Please note that all values here are machine-learned estimates of the indicated method's results, not actual calculations or measurements. Some random noise has been added.

For the interface segregation energy of boron on the Si sublattice placed at the Sc<sub>3</sub>Si<sub>5</sub> (AlB2 type with ordered vacancies)-on-SiGe(001) interface (remark: an idealized interface), estimated DFT (r2SCAN) yields -1.45 eV.
For a system consisting of Sb on Zn's site next to interstitial Li in ZnTe (F-43m), the estimated hybrid DFT (HSE06) pair binding energy for neutral defects (positive = bound) is 0.89 eV.
Going by estimated hybrid DFT (HSE06), the pair binding energy for neutral pair from neutral constituents (positive if bound) for the (In_C–O_C) defect complex in diamond (C) should be 6.09 eV.
As for a defect pair of an Au substitutional and a Na substitutional in carbon (C) (Fd3̄m), the binding energy (positive if they attract) (between neutral defects) with estimated hybrid DFT (HSE06) comes out at about 6.16 eV.
Result for As incorporated on the O sublattice neighboring Be incorporated on the Y sublattice in C-type yttrium sesquioxide, estimated hybrid DFT (HSE06) level, binding energy (positive if they attract) (between neutral defects): 2.5 eV.
Property: interfacial dopant segregation energy; system: an interface between Ca and Si(111) containing substitutional tellurium (remark: an idealized interface); estimated DFT (r2SCAN) value: -1.59 eV.
The table lists the estimated hybrid DFT (HSE06) neutral-interstitial binding energy for a single aluminum interstitial added to the vacancy-dopant cluster As4V in diamond-cubic Ge (Fd3̄m, #227) as 3.76 eV.
Turning to an interface holding 7.6e14 atoms/cm² of nitrogen between TiAl(101) and HfO<sub>2</sub>(-111) (baddeleyite type) (remark: not checked against measurements), the estimated DFT (r2SCAN) separation energy per unit area (after relaxation, impurity kept on the side that minimizes the energy) amounts to 1.2 J/m^2.
The predicted relaxed work of separation (impurity left on the energetically preferred surface) for the interface between Sn(100) and rhenium diboride-structured ReB<sub>2</sub>(11-20) containing magnesium at 6.2 atoms per nm² (remark: not checked against measurements), using estimated DFT (r2SCAN), is about 1.4 J/m^2.
For an interstitial manganese atom at the plane of contact between Mo<sub>3</sub>Si and SiGe(110) (remark: an idealized interface), the estimated DFT (r2SCAN) segregation energy is -2.5 eV.
Going by estimated hybrid DFT (HSE06), the binding energy (positive if they attract) (between neutral defects) for C on Ge's site next to W on Si's site in zinc-blende SiGe (F-43m, an ordered alloy) should be about 1.5 eV.
Checked the estimated r2SCAN+rVV10 impurity-modified work of separation for a film of Ce(111) on TiSi<sub>2</sub>(111) (C54 type) with oxygen at a dose of 5.2e14 cm^-2 at the interface (remark: this method has passed no lab check, and failed one on pairs that react) and got about 2.2 J/m^2.
